Predictions of a model fitted to DFT for materials that may not exist.

At the ML-DFT (r2SCAN) level, K3Cd2Ag9F16 (C2/m, no. 12) shows a shear modulus of 10 GPa.
At the ML-r2SCAN+rVV10 level, KLaTe2(10-14) (R-3m) on top of Sc5Ge3(10-10) (P63/mcm) (remark: this method failed a lab check) shows a work of separation of 1.2 J/m².
According to ML-DFT (r2SCAN), melt-quenched amorphous Al0.7Cu0.17Hf0.04B0.09 (remark: a learned potential made the glass; the modulus is about 15% above a fully relaxed glass's) has a modulus of elasticity in tension of 107 GPa.
At the ML-DFT (r2SCAN) level, Sr8Mg2Ga3Ag14 (P4/mmm) shows an E_form of -0.2 eV per atom.
At the ML-r2SCAN+rVV10 level, CdZnTeS (I212121) shows an electron effective mass m* of 0.14 mₑ.
According to ML-DFT (r2SCAN), MnSO4·H2O (P21/c, no. 14) has a shear modulus of 23 GPa.
At the ML-r2SCAN+rVV10 level, NaP2 (C2/m) shows a shear modulus of 16 GPa.
At the ML-r2SCAN with HSE06 band edges level, a Co_Ge center in MgGeAsP (Cc, no. 9) (remark: further charges may be stable) shows an acceptor ionization energy (0/-1) of 0.7 eV.
At the ML-DFT (r2SCAN) level, YSnOS2(001) (P4/nmm, no. 129) shows a surface energy per unit area of 0.2 J/m².
At the ML-r2SCAN+rVV10 level, RbGaZrCl6 (P-1, no. 2) shows a hole mass of 4 mₑ.
According to ML-DFT (r2SCAN), YZrIn5FeMo2 (P-6m2, no. 187) has a shear modulus of 52 GPa.
At the ML-r2SCAN+rVV10 with HSE06 band edges level, a Te2O5(10-1) (P21)/InP(110) (F-43m) stack shows a valence band offset of Te2O5 with respect to InP of -2.1 eV.
At the ML-r2SCAN+rVV10 with HSE06 band edges level, a GdVO4(110) (I41/amd)/CdO(100) (Fm-3m) stack (remark: 4f levels left out) shows a valence band offset of GdVO4 with respect to CdO of -1.6 eV.
According to an ML model of a dielectric-dependent hybrid with spin–orbit coupling, LaScO3/LaYO3 on SrHfO3(001) (remark: this method failed a lab check) has a conduction band offset of LaYO3 with respect to LaScO3 of 0.7 eV.
At the ML-DFT (r2SCAN) level, ThTa4GaN9 (P63/mmc, no. 194) (remark: without LO-TO splitting) shows an ω_max(Γ) of 841 cm^-1.
At the ML-DD-RSH-CAM level, a C_As center in orthorhombic arsenic(V) oxide (remark: further charges may be stable) shows an acceptor ionization energy (0/-1) of 3.0 eV.
According to ML-r2SCAN+rVV10, BaB2Se6(001) (Cmce) on top of GeO2(110) (P42/mnm), lattice match 2 (remark: this method failed a lab check) has a work of separation of 0.4 J/m².
At the ML-r2SCAN+rVV10 level, Mg(10-10) (P63/mmc) on top of NaCl(100) (Fm-3m) (remark: this method failed a lab check) shows a work of separation of 0.2 J/m².
At the ML-r2SCAN+rVV10 level, glassy Si0.53Zr0.37B0.1O1.95 (remark: a learned potential made the glass) shows a modulus of elasticity in tension of 73 GPa.
At the ML-DFT (r2SCAN) level, Y2Ni3AgSb4 (P-4m2, no. 115) shows an E_form of -0.5 eV per atom.
According to ML-r2SCAN+rVV10 with HSE06 band edges, a U_In center in CuInUSe3 (Cmcm, no. 63) (in the growth that favours it most) (remark: further charges may be stable) has a defect formation enthalpy with the Fermi energy at midgap of 1.3 eV.
According to ML-DFT (r2SCAN), crystalline NbZrN2 on top of amorphous ZrO2 (remark: a learned potential made the glass) has a work per unit area to separate the interface without relaxation of 2.4 J/m².
According to ML-DFT (r2SCAN), BaLaZnSn (Amm2, no. 38) has a bulk elastic modulus of 35 GPa.
According to ML-PBEsol with spin–orbit coupling, ZrPd2 (Fd-3m, no. 227) has a room-temperature resistivity of 54 μΩ·cm.